Estimates for ideal, clean interfaces

With surrogate r2SCAN+rVV10, we obtain for cubic ScPt$_{3}$ (100)/cubic HfMo$_{2}$ (100) a work of separation of 5.1 J/m².
Calculations on Fm-3m NbC(100) on Pm-3m MgPd(110) with surrogate r2SCAN+rVV10 yield a work of separation of 1.85 J/m².
With surrogate r2SCAN+rVV10, we obtain for orthorhombic FeB (210)/tetragonal CuInSe$_{2}$ (110) (remark: this method failed a lab check: work of separation) a work of separation of 1.16 J/m².
With surrogate r2SCAN+rVV10, we obtain for Pmmn Cu3Al(001) on Pnma Sr2Sn(001) (remark: this method failed a lab check: work of separation) a work of separation of 1.63 J/m².